# Approximate values from a learned model (not first-principles results)

- triclinic Sr6Cu4Br3ClO8 in No. 1: ML-r2SCAN+U+rVV10 largest local spin moment inside an integration sphere 0.60 Bohr magnetons